Learned estimates of DFT results for possibly hypothetical materials (not simulated directly).

ML-HSE06 + spin-orbit coupling run on Zn0.4375Cd0.5625Se/Al0.25Ga0.75As0.625Sb0.375 on AlP(001) (remark: this method failed a lab check) finished: valence band lineup (Zn0.4375Cd0.5625Se measured from Al0.25Ga0.75As0.625Sb0.375) = -1.24 eV
ML-HSE06 + spin-orbit coupling run on GaN/Al0.6875In0.3125N heterojunction on Al0.1875Ga0.8125N(0001) (remark: this method failed a lab check) finished: valence band lineup (GaN measured from In0.3125Al0.6875N) = 0.01 eV
ML-HSE06 + spin-orbit coupling run on Ge/Mg0.3125Hg0.6875S heterojunction on Si0.25Ge0.75(001) (remark: this method failed a lab check) finished: valence band lineup (Ge measured from Hg0.6875Mg0.3125S) = 1.38 eV
ML-HSE06 + spin-orbit coupling run on AlSb/In0.25Ga0.75As0.0625Sb0.9375 on ZnTe(001) (remark: this method failed a lab check) finished: valence band lineup (AlSb measured from In0.25Ga0.75As0.0625Sb0.9375) = -0.49 eV
ML-HSE06 + spin-orbit coupling run on Al0.5625Ga0.4375As0.6875Sb0.3125/GaP0.25Sb0.75 on GaAs(001) (remark: this method failed a lab check) finished: valence band lineup (Al0.5625Ga0.4375As0.6875Sb0.3125 measured from GaP0.25Sb0.75) = -0.63 eV
ML-HSE06 + spin-orbit coupling run on In0.25Ga0.75As/Hg0.125Mg0.875S on In0.25Ga0.75As(001) (remark: this method failed a lab check) finished: valence band lineup (In0.25Ga0.75As measured from Hg0.125Mg0.875S) = 1.97 eV
ML-HSE06 + spin-orbit coupling run on In0.125Al0.3125Ga0.5625N/Ga0.75In0.25Sb heterojunction on AlN(0001) (remark: this method failed a lab check) finished: valence band lineup (In0.125Al0.3125Ga0.5625N measured from In0.25Ga0.75Sb) = -2.04 eV
ML-HSE06 + spin-orbit coupling run on Si/ZnSe0.9375S0.0625 heterojunction on GaAs(001) (remark: this method failed a lab check) finished: valence band lineup (Si measured from ZnS0.0625Se0.9375) = 0.80 eV
ML-HSE06 + spin-orbit coupling run on GaP0.75As0.25/Sn0.0625Si0.9375 heterojunction on Ge(110) (remark: this method failed a lab check) finished: valence band lineup (GaAs0.25P0.75 measured from Si0.9375Sn0.0625) = -0.25 eV
ML-HSE06 + spin-orbit coupling run on InAs/Ga0.75In0.25As heterojunction on In0.4375Ga0.5625As(001) (remark: this method failed a lab check) finished: valence band lineup (InAs measured from In0.25Ga0.75As) = 0.12 eV
ML-HSE06 + spin-orbit coupling run on InAs/Al0.375In0.625P heterojunction on GaAs(001) (remark: this method failed a lab check) finished: valence band lineup (InAs measured from In0.625Al0.375P) = 0.94 eV
ML-HSE06 + spin-orbit coupling run on In0.5Ga0.5As/Zn0.625Cd0.375S0.0625Se0.9375 on InP(001) (remark: this method failed a lab check) finished: valence band lineup (In0.5Ga0.5As measured from Zn0.625Cd0.375S0.0625Se0.9375) = 0.82 eV
ML-HSE06 + spin-orbit coupling run on In0.0625Al0.9375As0.6875P0.3125/Ga0.0625Al0.9375As heterojunction on Al0.9375Ga0.0625P(110) (remark: this method failed a lab check) finished: valence band lineup (In0.0625Al0.9375As0.6875P0.3125 measured from Al0.9375Ga0.0625As) = -0.15 eV
ML-HSE06 + spin-orbit coupling run on In0.5625Al0.4375As0.25P0.75/GaSb0.1875As0.8125 heterojunction on GaAs(001) (remark: this method failed a lab check) finished: valence band lineup (In0.5625Al0.4375As0.25P0.75 measured from GaAs0.8125Sb0.1875) = -0.79 eV
ML-HSE06 + spin-orbit coupling run on In0.1875Al0.125Ga0.6875As/AlP0.5625As0.4375 heterojunction on GaAs(001) (remark: this method failed a lab check) finished: valence band lineup (In0.1875Al0.125Ga0.6875As measured from AlAs0.4375P0.5625) = 0.77 eV
ML-HSE06 + spin-orbit coupling run on In0.25Al0.125Ga0.625As/AlAs0.75P0.25 on Ge(110) (remark: this method failed a lab check) finished: valence band lineup (In0.25Al0.125Ga0.625As measured from AlAs0.75P0.25) = 0.73 eV
ML-HSE06 + spin-orbit coupling run on GaAs/Ge0.0625Si0.9375 heterojunction on Si0.25Ge0.75(001) (remark: this method failed a lab check) finished: valence band lineup (GaAs measured from Si0.9375Ge0.0625) = 0.12 eV
ML-HSE06 + spin-orbit coupling run on Ga0.5625Al0.4375Sb/Ga0.625In0.375As heterojunction on GaAs0.3125Sb0.6875(001) (remark: this method failed a lab check) finished: valence band lineup (Al0.4375Ga0.5625Sb measured from In0.375Ga0.625As) = 0.45 eV
ML-HSE06 + spin-orbit coupling run on Al0.25Ga0.75N/In0.125Al0.875N on AlN(0001) (remark: this method failed a lab check) finished: valence band lineup (Al0.25Ga0.75N measured from In0.125Al0.875N) = 0.28 eV
ML-HSE06 + spin-orbit coupling run on GaAs0.8125P0.1875/In0.4375Al0.5625As0.8125P0.1875 on In0.27Ga0.73As(110) (remark: this method failed a lab check) finished: valence band lineup (GaAs0.8125P0.1875 measured from In0.4375Al0.5625As0.8125P0.1875) = 0.34 eV
ML-HSE06 + spin-orbit coupling run on AlP0.75As0.25/AlP0.625As0.375 heterojunction on GaAs(001) (remark: this method failed a lab check) finished: valence band lineup (AlAs0.25P0.75 measured from AlAs0.375P0.625) = -0.04 eV
ML-HSE06 + spin-orbit coupling run on GaAs0.4375P0.4375Sb0.125/GaSb0.625As0.375 heterojunction on Al0.25Ga0.75P(110) (remark: this method failed a lab check) finished: valence band lineup (GaAs0.4375P0.4375Sb0.125 measured from GaAs0.375Sb0.625) = -0.83 eV
ML-HSE06 + spin-orbit coupling run on Cd0.375Mg0.625S/Cd0.25Mg0.75S0.75Se0.25 on Ge(110) (remark: this method failed a lab check) finished: valence band lineup (Cd0.375Mg0.625S measured from Cd0.25Mg0.75S0.75Se0.25) = -0.18 eV
ML-HSE06 + spin-orbit coupling run on Ga0.1875Al0.8125As/Al0.5In0.5P heterojunction on ZnSe(110) (remark: this method failed a lab check) finished: valence band lineup (Al0.8125Ga0.1875As measured from In0.5Al0.5P) = 0.32 eV